Machine-learning estimates, not calculations

Within surrogate r²SCAN, the Sc–vacancy pair moving on the Cd sublattice in zinc blende CdTe [#216] (charge state -1) is found to have a migration barrier of 1.21 eV.
The F–vacancy pair moving on the Te sublattice in zinc blende ZnTe [#216] (charge state +1) was studied in ML-estimated r²SCAN, where its migration barrier equals 1.94 eV.
Within ML-estimated r²SCAN, N migration by the interstitial mechanism in SiC [P63mc] (4H, charge +1) is found to have a migration barrier of 2.52 eV.
Re migration by the interstitial mechanism in La2O3 [P-3m1] (hexagonal, charge +3) was studied in ML-predicted r²SCAN, where its migration barrier equals 1.77 eV.
Ba migration by the interstitial mechanism in Si3N4 [P63/m] (β-phase, charge +2) was studied in estimated r²SCAN, where its migration barrier equals 0.2 eV.
Luᵢ diffusion in cuprite Cu₂O [#224] (charge state +3) was studied in ML-estimated HSE06, where its migration barrier equals 0.87 eV.
Moᵢ diffusion in zinc blende GaP [#216] (charge state +2) was studied in ML-predicted r²SCAN, where its migration barrier equals 1.35 eV.
Within ML-estimated r²SCAN, the Mg–vacancy pair moving on the Ge sublattice in diamond-cubic Ge [#227] (charge state -1) is found to have a migration barrier of 1.19 eV.
Within estimated HSE06, Sbᵢ diffusion in zircon-type HfSiO₄ [#141] (charge state +1) is found to have a migration barrier of 0.67 eV.
Within ML-estimated r²SCAN, Tiᵢ diffusion in rhombohedral YOF [#166] (charge state +3) is found to have a migration barrier of 2.11 eV.
Moᵢ diffusion in wurtzite GaN [#186] (charge state +1) was studied in ML-predicted HSE06, where its migration barrier equals 1.46 eV.
The Sn–vacancy pair moving on the Zn sublattice in zinc blende ZnSe [#216] (charge state -2) was studied in ML-predicted r²SCAN, where its migration barrier equals 1.59 eV.
P migration by the vacancy mechanism in Al2O3 [R-3c] (corundum, on O's site, paired with a vacancy of O, charge +1) was studied in ML-r²SCAN, where its migration barrier equals 2.7 eV.
Within ML-estimated HSE06, Cuᵢ diffusion in wurtzite BeO [#186] (charge state -1) is found to have a migration barrier of 0.77 eV.
Taᵢ diffusion in β-Ga₂O₃ [#12] (charge state +2) was studied in ML-estimated HSE06, where its migration barrier equals 1.29 eV.
Within ML-predicted r²SCAN, Bᵢ diffusion in garnet Y₃Al₅O₁₂ [#230] (charge state +1) is found to have a migration barrier of 1.25 eV.